Rough figures, taken from calculations and perturbed at random

approximate HSE06 predicts that the 1NN complex of Sc substituting for Hf with Ca on the Hf sublattice in monoclinic HfO2 has a binding energy for E_F pinned at the conduction band's bottom of -0.4 eV.
approximate HSE06 predicts that a nearest-neighbor pair of a zirconium atom occupying a silicon site and an aluminum atom occupying a silicon site in α-quartz SiO2 (remark: the host may rearrange around Al_Si–Zr_Si(+1)) has an energy gain upon Al_Si(+1) + Zr_Si(0) → Al_Si–Zr_Si(+1) of -0.05 eV.
approximate HSE06 predicts that the O_As-Se_As complex in zinc-blende GaAs (F-43m) (remark: the host may rearrange around O_As–Se_As(0)) has a binding energy with the Fermi level at mid-gap of -0.02 eV.
approximate HSE06 gives a nearest-neighbor pair of nitrogen in place of one oxygen atom and hafnium at an yttrium site in bixbyite Y2O3 (remark: Hf_Y–N_O(+5) may not be converged) a binding energy (Fermi level at the host's own trapped hole's level) of -0.8 eV.